| Crystal | Space group | Case | Functional | Remark | Result |
|---|---|---|---|---|---|
| Zr3TiO8 | I-42m | interstitial F | an ML model of the study of a defect (r2SCAN, against HSE06's band edges) | further charges may be stable | defect's formation energy in mid-gap, under the growth that favours it 1.8 eV |
| germanium oxide (GeO₂) | Pbca | Zn incorporated on the Ge sublattice, in the growth regime where the defect forms most readily | ML-r2SCAN with HSE06 band edges | further charges may be stable | formation energy with Fermi level in mid gap 3.2 eV |
| C₅H₁₃ClN₂O₂S | P2₁/m | C-site vacancy, in the growth regime where the defect forms most readily | ML-r2SCAN with HSE06 band edges | further charges may be stable | formation energy with Fermi level in mid gap 1.0 eV |
| CaY₂Mn₂CdTe₇ | P1̄ | Te-site vacancy, in the growth regime where the defect forms most readily | ML-r2SCAN+rVV10 with HSE06 band edges | further charges may be stable | formation energy with Fermi level in mid gap 2.4 eV |
| zinc(II) sulfide (ZnS) | R3m | F incorporated on the S sublattice, in the growth regime where the defect forms most readily | ML-r2SCAN with HSE06 band edges | further charges may be stable | formation energy with Fermi level in mid gap 1.0 eV |
| K₂Na₄Be₂O₅ | P4₂/mnm | antisite K on the Na sublattice, in the growth regime where the defect forms most readily | ML-r2SCAN with HSE06 band edges | further charges may be stable | formation energy with Fermi level in mid gap 0.3 eV |
| germanium monoselenide (GeSe) | Pnma | F incorporated on the Se sublattice, in the growth regime where the defect forms most readily | ML-r2SCAN+rVV10 with HSE06 band edges | further charges may be stable | formation energy with Fermi level in mid gap 1.3 eV |
| InLaO3 | C222 | Zr on La's site, in the growth that favours it most | ML-r2SCAN with HSE06 band edges | further charges may be stable | formation energy with Fermi level in mid gap 0.6 eV |